Calculated results with some random noise added

- 2H-WSe2, Ta_W substitutional defect directly beside an empty W lattice site: approximate HSE06 binding energy (positive if they attract) (Ta_W(-1) + v_W(0) → Ta_W–v_W(-1)) 0.15 eV